Within ML-HSE06+SOC, the junction between InAlP (In fraction 0.5) and SiSn (Sn fraction 0.125) grown on GaAs(110) (remark: this method failed a lab check) is found to have a conduction band offset E_c(Si0.875Sn0.125) − E_c(In0.5Al0.5P) of -0.4 eV.